Surrogate-model predictions for real and hypothetical materials (not first-principles results)

When rhombohedral Fr2RbNp3GaSb8 (space group R-3m) is calculated with ML-DFT-r2SCAN, the ρλ along the most favorable axis is 37.8 ×10⁻¹⁶ Ω m². We ran ML-DFT-r2SCAN on tetragonal Hf5Ru4Fe (space group P4/mmm) and found that its ρλ along the most favorable axis is 21.5 ×10⁻¹⁶ Ω m². We ran ML-DFT-r2SCAN on tetragonal CaPt2AlAg (space group P4/nmm) and found that its ρλ along the most favorable axis is 15.7 ×10⁻¹⁶ Ω m². We ran ML-DFT-r2SCAN on trigonal La3GdSi4Rh2Au3 (space group P3m1) and found that its ρλ along the most favorable axis is 18.7 ×10⁻¹⁶ Ω m². We ran ML-DFT-r2SCAN on tetragonal ThTi5InNiRu4 (space group I4mm) and found that its ρλ along the most favorable axis is 24.1 ×10⁻¹⁶ Ω m². We ran ML-DFT-r2SCAN on Ca2Pt4PdP3 (space group P-4m2) and found that its ρλ along the most favorable axis is 13.0 ×10⁻¹⁶ Ω m². When tetragonal CaHfNbIr2 (space group I-4m2) is calculated with ML-DFT-r2SCAN, the ρλ along the most favorable axis is 16.3 ×10⁻¹⁶ Ω m². When tetragonal Ag4Ga3 (space group I4/mmm) is calculated with ML-DFT-r2SCAN, the ρλ along the most favorable axis is 10.3 ×10⁻¹⁶ Ω m². When orthorhombic Ca6NdMg2Cu10Si2 (space group Pmc2_1) is calculated with ML-DFT-r2SCAN, the ρλ along the most favorable axis is 15.5 ×10⁻¹⁶ Ω m². We ran ML-DFT-r2SCAN on Ti4AuGaSb2 (space group P-6m2) and found that its ρλ along the most favorable axis is 21.7 ×10⁻¹⁶ Ω m². When tetragonal LiMg7Fe8Ge8 (space group P4mm) is calculated with ML-DFT-r2SCAN, the ρλ along the most favorable axis is 23.3 ×10⁻¹⁶ Ω m². When Sn8IrAu2 (space group C2/m) is calculated with ML-DFT-r2SCAN, the ρλ along the most favorable axis is 15.6 ×10⁻¹⁶ Ω m².